{"compound": "interface of InGaSb (12.5% In) with InAs (substrate: InP(001))", "method": "ML-HSE06 + spin-orbit coupling", "remark": "this method failed a lab check", "conduction band lineup (InAs measured from In0.125Ga0.875Sb) [eV]": -0.94}
{"compound": "Sr8CrRh3O16", "space_group": "I-42m, No. 121", "method": "ML-r²SCAN", "formation energy from the elements [eV per atom]": -2.38}